Machine-learning estimates, not calculations

| Compound | Case | Functional | Remark | (+1/0) thermodynamic transition level above the valence band edge [eV] |
|---|---|---|---|---|
| monoclinic HfO2 | lanthanum–fluorine defect pair (LaHf–FO) | ML-HSE06 hybrid DFT | shallow levels aren't counted | 0.51 |